tetragonal Mg21In3Ga6RuRh2 (I-42m) by ML-DFT-r2SCAN -> shear modulus 31.3 GPa